Output of a DFT surrogate for materials that may not exist (not calculations).

[ML-DFT-r2SCAN] SrAuGa2 (Cmcm): elastic stiffness constant C12 = 34 GPa